Neural-network predictions (not calculations).

Within ML-DFT (r2SCAN), ordered InSb0.125As0.875 in No. 216 is found to have a Tr(κL)/3 of the isotopically pure material at 300 K (BTE, r2SCAN functional) of 16.8 W/(m K).

Zn2GeS2I2Br2 in No. 146 (temperature: 300) was studied in ML-DFT (r2SCAN), where its Tr(κL)/3 of the isotopically pure material at 300 K (BTE, r2SCAN functional) equals 0.59 W/(m K).